Calculated results with some random noise added

formula, symmetry, system, functional, remark, result
zinc-blende ZnS, -, "diffusing Co interstitials carrying total charge +1, unpaired electrons: 2", approximate HSE06, -, rate-limiting migration barrier (in all three dimensions) 0.55 eV
BN, F-43m, "Zr migration by the vacancy mechanism, zinc-blende, on B's site, paired with a vacancy of B, charge -2", approximate r2SCAN, -, hopping barrier for long-range diffusion (in all three dimensions) 5.07 eV
InGaAs2, P-4m2, "Cr interstitial, q = +1, ordered zinc-blende, unpaired electrons: 5", approximate r2SCAN, -, migration enthalpy (within the (0 0 1) plane) 1.1 eV
Au, Fm-3m, "interstitial F atoms, fcc", approximate r2SCAN, -, migration barrier (in all three dimensions) 0.68 eV
TiO2, P42/mnm, "Cl on interstitial sites carrying total charge -1, rutile", approximate HSE06, "r2SCAN's barrier changed by +0.42 eV from the smaller supercell to the larger, so it may not be converged in the cell's size; In r2SCAN another form that isn't compact lies up to 0.5 eV below the one that the barrier counts from", hopping barrier for long-range diffusion (in all three dimensions) 1.79 eV
YF3, Pnma, "0 state of the He interstitial, orthorhombic", approximate r2SCAN, -, migration energy (along [0 1 0]) 0.85 eV
W, Im-3m, "Au hopping via vacancies, bcc, on W's site, paired with a vacancy of W", approximate r2SCAN, -, hopping barrier for long-range diffusion (in all three dimensions) 1.88 eV
θ-Al2O3, -, "interstitial Mo in charge state +2, unpaired electrons: 2", approximate HSE06, -, migration barrier (along [0 1 0]) 0.99 eV
zinc-blende InP, -, "C atom at an interstitial site in charge state 0, unpaired electrons: 2", approximate HSE06, "If the spin changes on the way, to 0 unpaired electrons, the barrier in r2SCAN could be as low as 1.05 eV; If the spin changes on the way, to 0 unpaired electrons, the barrier in HSE06 could be as low as 1.12 eV", migration barrier (in all three dimensions) 1.62 eV
GaAs, F-43m, "-2 state of the Zr_Ga–V_Ga complex, zinc-blende", approximate r2SCAN, -, long-range migration barrier (in all three dimensions) 2.2 eV
La2O3, P-3m1, "interstitially diffusing Sb [-1], hexagonal", approximate HSE06, -, migration barrier (within the (0 0 1) plane) 0 eV
HfSiO4, I41/amd, "vacancy-mediated S diffusion, zircon-type, on O's site, paired with a vacancy of O, charge +2", approximate r2SCAN, -, rate-limiting migration barrier (in all three dimensions) 2.63 eV
zinc-blende AlAs, -, "substitutional Sn on the Al sublattice diffusing with a Al vacancy, q = -2", approximate r2SCAN, -, migration barrier (in all three dimensions) 2.06 eV
YOF, R-3m, "Au interstitial with charge -1, rhombohedral", approximate r2SCAN, "In r2SCAN a form with the displaced host atom further from the guest, or the host further rearranged, lies up to 0.4 eV below the lowest compact form", diffusion barrier (within the (0 0 1) plane) 0.54 eV
LiTaO3, R3c, "Au migration by the interstitial mechanism, rhombohedral, charge +1", approximate r2SCAN, The r2SCAN search in 80 sites also met a path whose top is at only about 1.3 eV, rate-limiting migration barrier (within the (0 0 1) plane) 1.47 eV
LaAlO3, R-3c, "migration of interstitial Br, rhombohedral, charge +1", approximate r2SCAN, -, hopping barrier for long-range diffusion (in all three dimensions) 1.32 eV
"zircon, ZrSiO4", -, diffusing Au interstitials with charge -1, approximate r2SCAN, -, diffusion barrier (along [0 0 1]) 0.56 eV
bcc Mo, -, Zn_Mo–V_Mo pair, approximate r2SCAN, -, migration barrier (in all three dimensions) 1.93 eV
ZnTe, F-43m, "interstitial In diffusion, zinc-blende, charge +1", approximate HSE06, "The lowest form's or the saddle's largest moves, in the smaller cell and then in HSE06, add up to over 0.8 Å, so HSE06's value is less sure", migration barrier (in all three dimensions) 1.12 eV
BAs, -, "interstitial Si atom with charge 0, zinc-blende", approximate HSE06, -, hopping barrier for long-range diffusion (in all three dimensions) 2.2 eV